formula	space group	theory	predicted electronic band gap [eV]
monoclinic SrPbS2	C2/c	ML-r²SCAN+rVV10	1.9
tetragonal MgZrAlNi6Sn2	P4/mmm	ML-DFT (r2SCAN)	0.0
trigonal Nb3Zr3Sn2C4	P-3m1	ML-DFT (r2SCAN)	0.0
triclinic Ti3Sn5Pd8W	P-1	ML-DFT (r2SCAN)	0.0